Estimates for ideal, clean interfaces

With ML-predicted r2SCAN+rVV10, we obtain for P-31m Ta2N(10-10) on P2/c Lu2WO6(101) (remark: this method failed a lab check: work of separation) a W_sep of 3.1 J/m2.